Machine-learning estimates, not calculations

The nearest-neighbour pair of Na substituting for Hf and the Mn_i defect in HfZrO4 in Pc (an ordered alloy) was studied in ML-estimated HSE06, where its pair binding energy for a Fermi level at the host's own trapped hole's level equals 0.98 eV.